Machine-learning estimates, not calculations

At the ML-HSE06 level, a complex of the Zn-on-Al substitution and the Mn interstitial at nearest-neighbour separation in α-Al2O3 shows a binding energy (positive if they attract) (Zn_Al(0) + Mn_i(+3) → Zn_Al–Mn_i(+3)) of 1.77 eV.

According to ML-estimated HSE06, Na on the Si site beside Al on the Si site in β-Si3N4 (P63/m) has a charge-neutral pair binding energy of 0.88 eV.